# Machine-learning estimates for materials that may not exist (not calculations)

Task: estimate the ML-HSE06 result for Zr4GeAs7 in Pm, No. 6.
Answer: predicted band gap 0.00 eV

Task: estimate the ML-HSE06 result for ThPu2N4 in Fd-3m.
Answer: predicted band gap 1.23 eV

Task: estimate the ML-HSE06 result for Zn(BF4)2 in C2/m, No. 12.
Answer: predicted band gap 9.07 eV

Q: What does ML-HSE06+D3 give for TaSi2SbO in P-4?
A: The predicted band gap is 0.00 eV.